Estimates, from a fitted model

For each compound: ML-estimated fundamental gap [electron volts]; ML-estimated enthalpy of formation [eV/atom]
Al0.98B0.02N [P63mc]: 6.13, -1.63
Nd0.9La2.1ReO7: 0.94, -3.18
Ba3H7WNCl4O2 [P212121]: 3.35, -1.53
In0.2Ga0.8P: 2.24, -0.48
BI2.9F0.1: 3.29, -0.17
SmIn3S6: 1.11, -1.15
RbSmTe2O6: 3.52, -2.03
CdScCsO3: 3.84, -2.46
CsNdTe0.5Se1.5: 2.56, -1.89
Sr3In2P4O16 [P21/c]: 4.27, -2.81
RbSi2P3: 1.68, -0.49
Er0.9Nd0.1CrO3: 3.19, -3.22
ordered ZnSn0.5Si0.5As2: 1.29, -0.26
BeBaSe2: 3.24, -1.61
TaAg3Se4: 2.26, -0.45
In2Se2.85Te0.15: 1.61, -0.61
MgSrCaN2: 2.64, -0.94
FeNiO2: 2.46, -1.37
Tb2CdTe4 [Pnma]: 1.15, -1.29
IrNF: 1.43, -0.45
KAg2SbSe0.75S2.25: 1.90, -0.51
Gd2LiSbO6 [P21/c]: 4.74, -2.94
Au5F21Nd1.6Tb0.4: 3.32, -2.01
Ti3Nd2Rb2Se10: 0.68, -1.58